Output of a DFT surrogate for real and hypothetical materials.

With ML-r2SCAN with HSE06 band edges, we obtain for vanadium substituting for Sn in Al2SnB2O6F2 [I41/amd] (remark: further charges may be stable) a transition level ε(−/0) measured from the VBM of 4.9 eV.

Calculations on a vacancy on the Sn sublattice (VSn) in PdHg2Sn2Sr4Rb2 [R32] with ML-HSE (remark: further charges may be stable) yield a transition level ε(−/0) measured from the VBM of 0.7 eV.

Calculations on Be substituting for B (BeB) in Mg2BO3F [Pnma] with ML-r2SCAN with HSE06 band edges (remark: further charges may be stable) yield a transition level ε(−/0) measured from the VBM of 1.9 eV.

With ML-HSE, we obtain for N on O's site in MgO2 [Pa-3] (remark: further charges may be stable) a transition level ε(−/0) measured from the VBM of 3.3 eV.

Calculations on Pd substituting for Al (PdAl) in ordered In0.5Al0.5N [I-42d] with ML-HSE (remark: further charges may be stable) yield a transition level ε(−/0) measured from the VBM of 2.0 eV.

With ML-HSE, we obtain for N on Te's site in LiGaTeS [Cc] (remark: further charges may be stable) a transition level ε(−/0) measured from the VBM of 0.5 eV.

With ML-DD-RSH-CAM, we obtain for a vacancy on the Cs sublattice (v_Cs) in CsLi2HoV2O8 [P-3m1] (remark: further charges may be stable; 4f levels left out) a transition level ε(−/0) measured from the VBM of 2.1 eV.

Calculations on B substituting for O (BO) in AgSrAsO4 [Cmcm] with ML-HSE (remark: further charges may be stable) yield a transition level ε(−/0) measured from the VBM of 2.3 eV.

With ML-r2SCAN+rVV10 with HSE06 band edges, we obtain for P on S's site in K12PdTi11S30 [P1] (remark: further charges may be stable) a transition level ε(−/0) measured from the VBM of 0.9 eV.

With ML-r2SCAN+rVV10 with HSE06 band edges, we obtain for Li substituting for Mg (LiMg) in Cd2MgTe3 [Cc] (remark: further charges may be stable) a transition level ε(−/0) measured from the VBM of 0.2 eV.

Calculations on F substituting for S (FS) in Mg2SiS4 [I-42m] with ML-r2SCAN+rVV10 with HSE06 band edges (remark: further charges may be stable) yield a transition level ε(−/0) measured from the VBM of 3.1 eV.

With ML-HSE, we obtain for Fe substituting for Te (FeTe) in Al4AuCu3Te8 [P1] (remark: further charges may be stable) a transition level ε(−/0) measured from the VBM of 0.5 eV.

With ML-HSE, we obtain for Al substituting for Sn (AlSn) in Mo2SnS8 [P-31c] (remark: further charges may be stable) a transition level ε(−/0) measured from the VBM of 0.4 eV.

With ML-DD-RSH-CAM, we obtain for O vacancy in Sn(SeO3)2 [Pa-3] (remark: further charges may be stable) a transition level ε(−/0) measured from the VBM of 5.8 eV.

With ML-DD-RSH-CAM, we obtain for Al substituting for Ge (AlGe) in K4Zn2Si15SnGe2 [Pmma] (remark: further charges may be stable) a transition level ε(−/0) measured from the VBM of 0.1 eV.

Calculations on interstitial F in ZnGeF4 [R-3m] with ML-HSE (remark: further charges may be stable) yield a transition level ε(−/0) measured from the VBM of 1.3 eV.

Calculations on the H interstitial (H_i) in PdScSb [F-43m] with ML-r2SCAN with HSE06 band edges (remark: further charges may be stable) yield a transition level ε(−/0) measured from the VBM of 0.1 eV.

With ML-HSE, we obtain for Cl on Se's site in Nb2Pd3Se8 [Pbam] (remark: further charges may be stable) a transition level ε(−/0) measured from the VBM of 1.1 eV.

With ML-r2SCAN with HSE06 band edges, we obtain for Mg substituting for Al (MgAl) in Sr6ScAlB6O18 [R-3] (remark: further charges may be stable) a transition level ε(−/0) measured from the VBM of 1.4 eV.

Calculations on C substituting for Bi (CBi) in BiCaRb [P4/nmm] with ML-r2SCAN+rVV10 with HSE06 band edges (remark: further charges may be stable) yield a transition level ε(−/0) measured from the VBM of 1.2 eV.

With ML-r²SCAN, we obtain for Si substituting for Al (SiAl) in AlN [P63mc] (remark: further charges may be stable) a transition level ε(−/0) measured from the VBM of 5.3 eV.

With ML-HSE, we obtain for C on N's site in P4ON6 [Pnnm] (remark: further charges may be stable) a transition level ε(−/0) measured from the VBM of 2.1 eV.

Calculations on Sr vacancy in Sr3AgHBrF3 [Pmmn] with ML-HSE (remark: further charges may be stable) yield a transition level ε(−/0) measured from the VBM of 0.3 eV.

Calculations on Au on Y's site in YSi3N5 [P212121] with ML-DD-RSH-CAM (remark: further charges may be stable) yield a transition level ε(−/0) measured from the VBM of 2.0 eV.

With ML-r2SCAN+rVV10 with HSE06 band edges, we obtain for Ga on Sn's site in Sr5SnTe6 [C2/m] (remark: further charges may be stable) a transition level ε(−/0) measured from the VBM of 0.9 eV.

Calculations on N on S's site in BaPt2S4 [P21/m] with ML-r2SCAN with HSE06 band edges (remark: further charges may be stable) yield a transition level ε(−/0) measured from the VBM of 1.7 eV.

Calculations on Li on Zn's site in ZnTiF6 [R-3] with ML-r2SCAN with HSE06 band edges (remark: further charges may be stable) yield a transition level ε(−/0) measured from the VBM of 1.7 eV.

With ML-r2SCAN with HSE06 band edges, we obtain for Al substituting for Si (AlSi) in Be2GeSiAs4 [I-4] (remark: further charges may be stable) a transition level ε(−/0) measured from the VBM of 0.0 eV.

Calculations on a vacancy on the F sublattice (VF) in SrHF [P4/nmm] with ML-HSE (remark: further charges may be stable) yield a transition level ε(−/0) measured from the VBM of 4.7 eV.

Calculations on a Se-on-Be antisite (SeBe) in Be3TeSe2 [Cc] with ML-r2SCAN+rVV10 with HSE06 band edges (remark: further charges may be stable) yield a transition level ε(−/0) measured from the VBM of 1.8 eV.

With ML-HSE, we obtain for a Te-on-Ga antisite (TeGa) in Ga2Sc5Lu5Te18 [C2] (remark: further charges may be stable) a transition level ε(−/0) measured from the VBM of 0.6 eV.

Calculations on Li substituting for Mg (LiMg) in MgP2O6 [C2/c] with ML-HSE (remark: further charges may be stable) yield a transition level ε(−/0) measured from the VBM of 1.0 eV.